{"compound": "AlIn3LiGeSb3(31-1) surface", "space_group": "Cm", "method": "ML-r²SCAN+rVV10", "ionization potential [eV]": 4.64}
{"compound": "Cd4TeS3Br6O8F2(010) surface", "space_group": "P-1", "method": "ML-DFT-r2SCAN", "ionization potential [eV]": 7.32}
{"compound": "ordered Cd0.8Zn0.2S(11-26) surface", "space_group": "R3m", "method": "ML-r²SCAN+rVV10", "ionization potential [eV]": 6.11}
{"compound": "Ta2O5", "space_group": "C2/m", "system": "(010) surface", "method": "ML-DFT-r2SCAN", "ionization potential [eV]": 6.80}
{"compound": "InSi2P(230) surface", "space_group": "Pmn2_1", "method": "ML-DFT-r2SCAN", "ionization potential [eV]": 5.18}
{"compound": "Cd2OS(001) surface", "space_group": "I-42d", "method": "ML-r²SCAN+rVV10", "ionization potential [eV]": 5.75}
{"compound": "Zn2NF", "space_group": "R-3m", "system": "(0001) surface", "method": "ML-DFT-r2SCAN", "ionization potential [eV]": 5.78}
{"compound": "MgRh2S4", "space_group": "Fd-3m", "system": "(311) surface", "method": "ML-DFT-r2SCAN", "ionization potential [eV]": 5.06}
{"compound": "InZnAsTe(0001) surface", "space_group": "R3m", "method": "ML-r²SCAN+rVV10", "ionization potential [eV]": 5.32}
{"compound": "Li3BiBr6 (lithium bismuth bromide)", "space_group": "C2/c", "system": "(130) surface plane", "method": "ML-r²SCAN+rVV10", "ionization potential [eV]": 6.91}
{"compound": "K6CoS4 (potassium cobalt sulfide)", "space_group": "P6_3mc", "system": "(10-10) surface plane", "method": "ML-r²SCAN+rVV10", "ionization potential [eV]": 1.99}
{"compound": "ZnMgP2S6(0001) surface", "space_group": "P-31c", "method": "ML-r²SCAN+rVV10", "ionization potential [eV]": 6.67}
{"compound": "AlCd3AsTe3(110) surface", "space_group": "Pmn2_1", "method": "ML-DFT-r2SCAN", "ionization potential [eV]": 5.46}
{"compound": "VCs2SbSeS4(210) surface", "space_group": "Pnma", "method": "ML-r²SCAN+rVV10", "ionization potential [eV]": 4.98}
{"compound": "HfSeS(11-20) surface", "space_group": "R3m", "method": "ML-DFT-r2SCAN", "ionization potential [eV]": 5.91}
{"compound": "Cu2AgAsS4(100) surface", "space_group": "I-4", "method": "ML-r²SCAN+rVV10", "ionization potential [eV]": 5.36}